Machine-learning estimates, not calculations

α-quartz SiO2, 1NN complex of Br substituting for O with a vacant Si site by ML-HSE06 -> pair binding energy (Br_O(+1) + v_Si(-4) → Br_O–v_Si(-3)) 5.79 eV
2H-WSe2 (P63/mmc), B_W-Cl_Se pair by estimated HSE06 -> binding energy for B_W(-3) + Cl_Se(+1) → B_W–Cl_Se(-2) 1.81 eV
monoclinic ZrO2 (P21/c), complex of a vacant zirconium site and an extra, interstitial manganese atom by estimated HSE06 -> binding energy of the +2 complex 3.95 eV
hexagonal BN, As on N's site next to C on N's site by ML-estimated HSE06 -> energy lowering upon pairing, As_N(+1) + C_N(0) → As_N–C_N(+1) 1.13 eV
bixbyite In2O3, Hf on In's site next to W on In's site by ML-predicted HSE06 -> binding energy of the complex formed via Hf_In(+1) + W_In(+3) → Hf_In–W_In(+4) -0.91 eV
silicon, interstitial Mn and a single Fe interstitial on neighbouring sites by ML-predicted HSE06 -> binding energy (positive if they attract) (between neutral defects) 0.57 eV
wurtzite AlN, first-neighbour pair formed by a single H interstitial and P occupying one Al site by ML-estimated HSE06 -> binding energy (positive if they attract) (P_Al(0) + H_i(-1) → P_Al–H_i(-1)) 0.98 eV
4H-SiC (P63mc), Al at a site normally held by C immediately neighbouring the Sn-on-Si substitution by estimated HSE06 -> binding energy (positive if they attract) (between neutral defects) 0.13 eV
C-type Y2O3, complex of Fe on the Y site and P on the O site by ML-estimated HSE06 -> binding energy associated with Fe_Y(0) + P_O(+2) → Fe_Y–P_O(+2) 2.41 eV
monoclinic HfO2, Cr interstitial beside a Br_O substitution by surrogate HSE06 -> fixed-charge binding energy for Br_O(0) + Cr_i(-1) → Br_O–Cr_i(-1) 0.88 eV
α-Al2O3 (R-3c), nearest-neighbor pair of Ti substituting for Al and a Ta_Al substitution by ML-HSE06 -> defect-pair binding energy for Ta_Al(-2) + Ti_Al(-1) → Ta_Al–Ti_Al(-3) 0.4 eV
wurtzite GaN, nearest-neighbor pair of an O_i interstitial and aluminum on the gallium site by estimated HSE06 -> pair binding energy at total charge 0 0.31 eV
monoclinic Ga2O3, single Li interstitial immediately neighbouring one Sn atom in place of a host Ga atom by estimated HSE06 -> stabilization energy of the pair in Sn_Ga(+1) + Li_i(+1) + 2 e⁻ → Sn_Ga–Li_i(0) -0.27 eV
germanium, Sn on Ge's site next to interstitial F by ML-estimated HSE06 -> equilibrium binding energy at the valence band's top -0.02 eV